Surrogate-model predictions

film of SrHfO3(001) on CaZrO3(100) by ML-estimated r2SCAN+rVV10 -> work of separation 3.22 J/m²
film of YPt3(110) on Nb3Pt(110) by ML-estimated r2SCAN+rVV10 -> work of separation 5.2 J/m²
film of ScNiBi(100) on BaZrN2(001) by ML-estimated r2SCAN+rVV10 -> work of separation 1.62 J/m²
Pm-3m TmAu(110) on I41/a CaMoO4(001) by ML-estimated r2SCAN+rVV10 (remark: this method failed a lab check: work of separation) -> work of separation 1.58 J/m²
film of Ti3AlC2(0001) on Ta3B2(100) by ML-estimated r2SCAN+rVV10 -> work of separation 4.37 J/m²
film of CuTe(001) on V3Ge(111) by ML-estimated r2SCAN+rVV10 -> work of separation 2.32 J/m²
film of BaPd(010) on TiSi2(010) (Fddd) by ML-estimated r2SCAN+rVV10 -> work of separation 1.66 J/m²
film of TiRu(100) on Na2HgO2(001) by ML-estimated r2SCAN+rVV10 (remark: this method failed a lab check: work of separation) -> work of separation 4.29 J/m²
film of Ti(0001) on LaPd3(111) by ML-estimated r2SCAN+rVV10 -> work of separation 3.65 J/m²
film of YRh2(100) on hexagonal La(0001) by ML-estimated r2SCAN+rVV10 -> work of separation 3.37 J/m²
film of TmTl(111) on PtSn2(110) by ML-estimated r2SCAN+rVV10 -> work of separation 2 J/m²
film of CaAg(010) on WC(10-10) by ML-estimated r2SCAN+rVV10 -> work of separation 2.28 J/m²
Pm-3m CoAl(110) on R-3m BaTiF6(11-20) by ML-estimated r2SCAN+rVV10 (remark: this method failed a lab check: work of separation) -> work of separation 0.52 J/m²
film of Rh(100) on SrCl2(111) by ML-estimated r2SCAN+rVV10 (remark: this method failed a lab check: work of separation) -> work of separation 0.74 J/m²
P63/mmc Pt2Si3(0001) on P4/mmm CuAu(001) by ML-estimated r2SCAN+rVV10 -> work of separation 3.18 J/m²
film of V3Sb(110) on Ru5Si3(110) by ML-estimated r2SCAN+rVV10 -> work of separation 5.93 J/m²
film of Os(10-11) on ScNiBi(110) by ML-estimated r2SCAN+rVV10 (remark: this method failed a lab check: work of separation) -> work of separation 3.41 J/m²
Ag(001)/ZnGa2O4(001) (spinel type) interface by ML-estimated r2SCAN+rVV10 (remark: this method failed a lab check: a work of adhesion's change between two substrates) -> work of separation 1.15 J/m²
Fm-3m AcH2(110) on C2/m Al2O3(100) by ML-estimated r2SCAN+rVV10 (remark: this method failed a lab check: work of separation) -> work of separation 0.8 J/m²
Fm-3m K2Te(110) on I-42d CdSnP2(110) by ML-estimated r2SCAN+rVV10 -> work of separation 0.57 J/m²
Na(110)/V-terminated V2AlC(0001) (211 MAX type) interface by ML-estimated r2SCAN+rVV10 (remark: this method has passed no lab check, and failed one on pairs that react) -> work of separation 1.49 J/m²
Sr(111)/ZrN(110) (rock salt type) interface by ML-estimated r2SCAN+rVV10 (remark: this method has passed no lab check, and failed one on pairs that react) -> work of separation 1.94 J/m²
Ag(111) on Si-ended Mo3Si(110) (A15 structure) by ML-estimated r2SCAN+rVV10 (remark: this method has passed no lab check, and failed one on pairs that react) -> work of separation 2.3 J/m²
R-3c TeO3(01-12) on R-3m B6O(0001) by ML-estimated r2SCAN+rVV10 -> work of separation 4.86 J/m²
film of Hf(0001) on Na(100) by ML-estimated r2SCAN+rVV10 -> work of separation 1.16 J/m²
Ru(0001)/YOF(0001) (rhombohedral oxyfluoride type) interface by ML-estimated r2SCAN+rVV10 (remark: this method failed a lab check: a work of adhesion's change between two substrates) -> work of separation 0.65 J/m²
Nb(110)/In2O3(01−12) (corundum structure) interface by ML-estimated r2SCAN+rVV10 (remark: this method failed a lab check: a work of adhesion's change between two substrates) -> work of separation 3.37 J/m²
Pm-3m TbHg(110) on Fd-3m NdPt2(100) by ML-estimated r2SCAN+rVV10 -> work of separation 2.91 J/m²
film of LaSe(100) on Sr2TiO4(001) by ML-estimated r2SCAN+rVV10 (remark: this method failed a lab check: work of separation) -> work of separation 0.76 J/m²
film of CdTe(111)B on PbO(100) by ML-estimated r2SCAN+rVV10 -> work of separation 0.3 J/m²
film of Zr5Te6(10-11) on Au(110) by ML-estimated r2SCAN+rVV10 -> work of separation 1.6 J/m²
film of Mo3Si(100) on cubic TaN(100) by ML-estimated r2SCAN+rVV10 -> work of separation 3.31 J/m²